# ML estimates for materials that may not exist

Crystal & Symmetry & Theory & Fraction of incident sunlight absorbed by an opaque specimen [%] \\
\hline
Rh3Zn2As & Cmmm & ML-DFT (r2SCAN) & 45 \\
Tb2Mo3Si4 & P21/c & ML-DFT (r2SCAN) & 48 \\
La3Nb2O7 & I4/mmm & ML-DFT (r2SCAN) & 61 \\
HfIrNiFe & F-43m & ML-DFT (r2SCAN) & 43 \\
Ga8Zn3Y3 & Immm & ML-DFT (r2SCAN) & 36 \\
Pt3Sr8PS3 & R-3m & ML-r2SCAN+rVV10 & 73 \\
Rh14PdAg3Ti2Mg10 & P-3m1 & ML-DFT (r2SCAN) & 37 \\
Ca10Sr8SbTe4P7 & R-3m & ML-r2SCAN+rVV10 & 76 \\
La12Bi8Te3As & C2/m & ML-r2SCAN+rVV10 & 64 \\
Sn5GaMg4 & P4/mmm & ML-DFT (r2SCAN) & 16 \\
Au2Ga4Li2Ba3 & I-43m & ML-DFT (r2SCAN) & 44 \\
La3GdAl8VRu3 & Immm & ML-DFT (r2SCAN) & 45 \\
MnNbP & P-62m & ML-DFT (r2SCAN) & 42 \\
Au4La2As3Ge & P-4m2 & ML-DFT (r2SCAN) & 44 \\
Mg2Ni3Mo & P4/mmm & ML-DFT (r2SCAN) & 35 \\
Au2CuSiSe4 & Cmmm & ML-DFT (r2SCAN) & 71 \\
RhAl2Sb & P4/mmm & ML-DFT (r2SCAN) & 34 \\
Ni2GaSc & P4/mmm & ML-DFT (r2SCAN) & 43 \\
CuMgZn2 & P4/mmm & ML-DFT (r2SCAN) & 19 \\
InMg2Sc2 & C2/c & ML-DFT (r2SCAN) & 42 \\
Pt3Ni3Zn9Mn3Hf7 & P4/mmm & ML-DFT (r2SCAN) & 42 \\
MnRh4Ga5 & P4/mmm & ML-DFT (r2SCAN) & 45 \\
Zn2Sr & Imma & ML-DFT (r2SCAN) & 36 \\
Ti9Co2N2I5 & P-4m2 & ML-DFT (r2SCAN) & 56 \\
BaZn2F7 & P21/c & ML-DFT (r2SCAN) & 80 \\
WGa & Pmmn & ML-DFT (r2SCAN) & 46 \\
AgZrNi & I2_12_12_1 & ML-DFT (r2SCAN) & 45 \\
La2Y4Al6Ge3Pt6 & R3m & ML-DFT (r2SCAN) & 48 \\
WCr & Amm2 & ML-DFT (r2SCAN) & 38 \\
SnCo2Pr2 & Immm & ML-DFT (r2SCAN) & 45 \\
AuPd2PtSc4 & R-3m & ML-DFT (r2SCAN) & 37 \\
Pd9Co2Sr & P6/mmm & ML-DFT (r2SCAN) & 35 \\